A fitted model's guesses for known or invented materials.

Calculations on Bi2GaAsSe6 (space group R-3) with ML-r2SCAN+rVV10 yield an isotopically pure average lattice thermal conductivity at 300 K (r2SCAN, BTE) of 1.2 W m⁻¹ K⁻¹.